Surrogate-model predictions

crystal  space group  system  theory  remark  result
GaN (gallium(III) nitride)  -  yttrium-bromine pair (Y_Ga–Br_N)  ML-predicted HSE06  shallow levels aren't counted  trap level Et − Ev (0/2+) 2.92 eV
ordered Hf₀.₅Zr₀.₅O₂  Pc, #7  tungsten-strontium pair (W_Hf–Sr_Hf), compositionally ordered alloy  ML-estimated HSE06  -  E_bind (Sr_Hf²⁻ + W_Hf¹⁻ -> (Sr_Hf-W_Hf)³⁻, > 0 is attractive) -0.15 eV
polar orthorhombic hafnium dioxide  Pca2₁, #29  copper-boron pair (Cuᵢ–B_Hf)  surrogate HSE06  -  E_bind (B_Hf²⁻ + Cuᵢ¹⁻ -> (B_Hf-Cuᵢ)³⁻, > 0 is attractive) 1.5 eV
α-aluminium oxide  R-3c, #167  titanium-boron pair (Ti_Al–B_Al)  estimated HSE06  -  E_bind (B_Al⁰ + Ti_Al⁰ -> (B_Al-Ti_Al)⁰, > 0 is attractive) 0.32 eV
Si₂N₂O (disilicon dinitride oxide)  Cmc2₁, #36  diffusion of interstitial ruthenium, orthorhombic, neutral charge state  ML-estimated r²SCAN  -  migration barrier 0.84 eV
3C-SiC  F-43m  vacancy of C next to interstitial vanadium (V, which isn't a vacancy)  ML-predicted HSE06  shallow levels aren't counted  trap level Et − Ev (2+/3+) 0.52 eV
cubic yttrium(III) oxide  Ia-3, #206  tellurium-tantalum pair (Te_O–Ta_Y)  ML-estimated HSE06  -  E_bind (Ta_Y⁰ + Te_O⁰ -> (Ta_Y-Te_O)⁰, > 0 is attractive) 1.22 eV
beta-gallia  -  tin-arsenic pair (Sn_Ga–As_Ga)  ML-estimated HSE06  shallow levels aren't counted  trap level Et − Ev (1+/3+) 2.53 eV
monoclinic ZrO2  P21/c  Mo on Zr's site next to Te on O's site  ML-HSE06  -  E_bind (neutral pair from neutral constituents, > 0 is attractive) 0.63 eV
GaSb (gallium(III) antimonide)  -  vacancy-lanthanum pair (V_Sb–La_Ga)  ML-predicted HSE06  -  E_bind (neutral pair from neutral constituents, > 0 is attractive) 0.97 eV
anatase titania  I4₁/amd, #141  chlorine-aluminum pair (Cl_O–Al_Ti)  ML-HSE06  -  E_bind (neutral pair from neutral constituents, > 0 is attractive) 3.49 eV
GeO₂ (germanium oxide)  P4₂/mnm, #136  oxygen-vacancy-assisted migration of oxygen-site carbon, rutile, neutral charge state  ML-r²SCAN  -  migration barrier 2.87 eV
wurtzite AlN  P63mc  Ca on Al's site next to Te on N's site  surrogate HSE06  shallow levels aren't counted  trap level Et − Ev (3+/4+) 0.43 eV
C  Fd-3m  Au on C's site next to interstitial Fe  surrogate HSE06  -  E_bind (Au_C²⁻ + Feᵢ¹⁺ -> (Au_C-Feᵢ)¹⁻, > 0 is attractive) 4.99 eV
cubic boron monoarsenide  -  pair made of vanadium at an interstitial site and a titanium dopant on a boron site  estimated HSE06  -  E_bind (Ti_B⁰ + vanadiumᵢ⁰ -> (Ti_B-vanadiumᵢ)⁰, > 0 is attractive) 0.82 eV
rhombohedral lanthanum aluminum oxide  -  nickel-nitrogen pair (Niᵢ–N_O)  surrogate HSE06  -  E_bind (EF at the VBM, > 0 is attractive) -1.61 eV